# Learned estimates of DFT results for known or invented materials (not first-principles results)

1. monolayer SnSe2 in contact with Ga(010): ML-r2SCAN+rVV10 work of separation without relaxation 4.6 J/m^2
2. monolayer PtS2 in contact with Cu(110): ML-r2SCAN+rVV10 work of separation without relaxation 1.4 J/m^2
3. monolayer HfS2 in contact with CoSi2(111): ML-r2SCAN+rVV10 work of separation without relaxation 0.4 J/m^2
4. monolayer arsenene in contact with Au(110): ML-r2SCAN+rVV10 work of separation without relaxation 1.0 J/m^2
5. monolayer MoSSe (Se side down) in contact with Td-WTe2: ML-r2SCAN+rVV10 work of separation without relaxation 0.3 J/m^2
6. monolayer PtTe2 in contact with Mo(110): ML-r2SCAN+rVV10 work of separation without relaxation 2.0 J/m^2
7. monolayer GaS on Ir(100): ML-r2SCAN+rVV10 work of separation without relaxation 1.4 J/m^2
8. monolayer MoSi2N4 on Pt(100): ML-r2SCAN+rVV10 work of separation without relaxation 0.6 J/m^2
9. monolayer Bi2Se3 in contact with Tl(0001): ML-r2SCAN+rVV10 work of separation without relaxation 0.5 J/m^2
10. monolayer BiOI in contact with PdTe2: ML-r2SCAN+rVV10 work of separation without relaxation 0.2 J/m^2
11. monolayer α-In2Se3 (tetrahedral In down) in contact with Ag(111): ML-r2SCAN+rVV10 work of separation without relaxation 0.5 J/m^2
12. monolayer MoSe2 in contact with PtTe2: ML-r2SCAN+rVV10 work of separation without relaxation 0.3 J/m^2
13. monolayer WS2 in contact with Ru(10-10): ML-r2SCAN+rVV10 work of separation without relaxation 1.6 J/m^2
14. monolayer HfSe2 on IrTe2: ML-r2SCAN+rVV10 work of separation without relaxation 0.3 J/m^2
15. monolayer WSe2 in contact with RuO2(110): ML-r2SCAN+rVV10 work of separation without relaxation 0.4 J/m^2
16. monolayer BiOCl in contact with AuAl2(111): ML-r2SCAN+rVV10 work of separation without relaxation 0.4 J/m^2
17. monolayer SnS2 in contact with PdBi2: ML-r2SCAN+rVV10 work of separation without relaxation 0.4 J/m^2
18. monolayer TiS3 in contact with TiN(100): ML-r2SCAN+rVV10 work of separation without relaxation 1.1 J/m^2
19. monolayer antimonene in contact with Co(10-10): ML-r2SCAN+rVV10 work of separation without relaxation 2.3 J/m^2
20. monolayer BiOBr on Ru(10-10): ML-r2SCAN+rVV10 work of separation without relaxation 0.7 J/m^2
21. monolayer Bi2Se3 in contact with Ir(110): ML-r2SCAN+rVV10 work of separation without relaxation 3.4 J/m^2
22. monolayer WSSe (S side down) on Pd(100): ML-r2SCAN+rVV10 work of separation without relaxation 1.5 J/m^2
23. monolayer BiOBr in contact with Cu(100): ML-r2SCAN+rVV10 work of separation without relaxation 0.5 J/m^2